Read every value below as a machine-learned estimate of what the stated method would give, not as a calculation or measurement. Some random noise has been added.

The pairing energy (isolated neutral defects minus neutral pair, positive if bound) that ML-HSE06 assigns to the first-neighbour pair formed by Hf at a site normally held by Si and substitutional Te on the C site in 4H-SiC is about 0.78 eV.
Here the pair binding energy (neutral charge states, negative if unbound) for the nearest-neighbour pair of Be on the B sublattice and Ge on the B sublattice in bulk hexagonal BN is given by ML-HSE06 as about 5.0 eV.
For a system consisting of a defect pair in In0.5Ga0.5As, with In and Ga in alternate (001) planes (the real alloy is mostly random) with the Cl-on-As substitution next to one Mo atom in place of a host Ga atom, the ML-HSE06 pair stabilization energy (energy saved by combining two neutral defects into a neutral complex) is 0.1 eV.
In the case of the nearest-neighbour pair of a single Sb atom replacing O and P on the O sublattice in anatase TiO2, the neutral binding energy (referenced to the two isolated neutral defects, positive if pairing is favoured) from ML-HSE06 is 1.4 eV.
The predicted pair stabilization energy (energy saved by combining two neutral defects into a neutral complex) for an extra H atom between lattice sites and Hf at an interstitial site side by side in MoS2 (P63/mmc), using ML-HSE06, is 0.6 eV.
What does ML-HSE06 give for the pair dissociation energy (energy needed to split the neutral pair into isolated neutral defects) of Ti occupying one Hf site and a single P atom replacing Hf on neighbouring sites in HfZrO4 (Pc)? 1.16 eV.
Applied to Co substituting for Al and interstitial W in adjacent positions in the AlN (P63mc) lattice (remark: all defects neutral), ML-HSE06 gives the defect-defect binding energy as 4.1 eV.
For the Si_P substitutional defect immediately neighbouring an extra Sc atom between lattice sites in zinc-blende GaP, the ML-HSE06 defect binding energy (pair and separate parts all uncharged, positive means bound) is about 2.4 eV.
For an interstitial W atom adjacent to Te occupying one O site in ZrO2 (P21/c) (remark: all defects neutral), the pair binding energy at the ML-HSE06 level of theory is 0.1 eV.
We consider a single Sc vacancy as a nearest neighbour of Al occupying one Sc site in Sc2O3 (Ia-3) (remark: all defects neutral), for which the ML-HSE06 binding energy is -0.1 eV.
ML-HSE06 predicts the defect-defect binding energy for Na on the Hf sublattice next to the Ti interstitial in HfZrO4 (remark: all defects neutral) to be 7.6 eV.
At the ML-HSE06 level, the neutral binding energy (referenced to the two isolated neutral defects, positive if pairing is favoured) for a single B interstitial adjacent to Ta on the Ge sublattice in GeO2 (P42/mnm) is -0.10 eV.
